Surrogate-model predictions

Compound	Functional	Remark	Result
cubic BaNbO3 (100) on tetragonal TiAl (110)	estimated r2SCAN+rVV10	-	separation work 2.6 J/m^2
Pm-3m TiRu(100) on I4/mmm TiAl3(101)	estimated r2SCAN+rVV10	-	separation work 4.6 J/m^2
tetragonal TaAs (103) on TaN (10-11) (P-62m)	estimated r2SCAN+rVV10	-	separation work 2.1 J/m^2
cubic ScPt3 (100) on kesterite Cu2ZnSnS4 (001)	estimated r2SCAN+rVV10	this method failed a lab check: work of separation	separation work 2.2 J/m^2
tetragonal ZrSiSe (001) on cubic K2SnCl6 (100)	estimated r2SCAN+rVV10	this method failed a lab check: work of separation	separation work 0.2 J/m^2
zinc-blende BeTe (100) on cubic CeO2 (110)	estimated r2SCAN+rVV10	-	separation work 2 J/m^2
hexagonal Mg (0001) on cubic SrF2 (111)	estimated r2SCAN+rVV10	this method failed a lab check: work of separation	separation work 0.3 J/m^2
rutile RuO2 (110) on antiperovskite K3AuO (110)	estimated r2SCAN+rVV10	this method failed a lab check: work of separation	separation work 0.9 J/m^2
CuPd(110) on Ti-ended CaTiO3(010) (orthorhombic perovskite structure)	estimated r2SCAN+rVV10	this method failed a lab check: a work of adhesion's change between two substrates	ideal work of separation (W_sep) 1.3 J/m^2
monoclinic TaON (11-1) on cubic SrSe (100)	estimated r2SCAN+rVV10	-	separation work 0.6 J/m^2
rhombohedral BaGeF6 (11-20) on trigonal CaMg2Bi2 (0001)	estimated r2SCAN+rVV10	-	separation work 0.6 J/m^2
F-43m HoAuSn(110) on Fm-3m K2PtCl6(110)	estimated r2SCAN+rVV10	-	separation work 1.5 J/m^2
tetragonal Sn (110) on monoclinic LaNbO4 (110)	estimated r2SCAN+rVV10	this method failed a lab check: work of separation	separation work 0.5 J/m^2
hexagonal Ru7B3 (0001) on fcc Cu (100)	estimated r2SCAN+rVV10	-	separation work 3.8 J/m^2
hexagonal NbSi2 (10-10) on cubic SrTl (110)	estimated r2SCAN+rVV10	-	separation work 1.8 J/m^2
bcc Cr (110) on orthorhombic Co2Si (001)	estimated r2SCAN+rVV10	-	separation work 4.2 J/m^2
rhombohedral LiRhO2 (10-14) on rhombohedral ZnPtF6 (01-12)	estimated r2SCAN+rVV10	-	separation work 1 J/m^2
I4/mcm Fe2B(211) on Cmce BaB2Se6(001)	estimated r2SCAN+rVV10	this method failed a lab check: work of separation	separation work 1.3 J/m^2
bcc V (110) on tetragonal PbClF (001)	estimated r2SCAN+rVV10	this method failed a lab check: work of separation	separation work 1.4 J/m^2
Ir(001) on NiGe(011) (MnP structure)	estimated r2SCAN+rVV10	this method has passed no lab check, and failed one on pairs that react	ideal work of separation (W_sep) 3.8 J/m^2
α-MoB (001) on tetragonal KGa3 (112)	estimated r2SCAN+rVV10	this method failed a lab check: work of separation	separation work 2.2 J/m^2
Fm-3m ErSb(100) on P63/mmc AuSn(10-10)	estimated r2SCAN+rVV10	-	separation work 1 J/m^2
hexagonal Na3As (10-10) on orthorhombic TcP3 (100)	estimated r2SCAN+rVV10	-	separation work 0.7 J/m^2
δ-Ni2Si (001) on orthorhombic NiGe (011)	estimated r2SCAN+rVV10	-	separation work 2.9 J/m^2